Estimates, from a fitted model

# ML-estimated elastic constant C44 [GPa]; ML-estimated volume per atom [Å³]
MgS2 39, 18.75
CaLiCl3 15, 22.7
NbTiPt 68, 16.31
Gd0.1Tm0.9 30, 30.2
Hf0.85Zr0.15C0.994 180, 12.77
K4Sb2P3 10, 32.2
Ti0.7V0.3 40, 16.37
K0.92Li0.08RbCl2 5.6, 32.8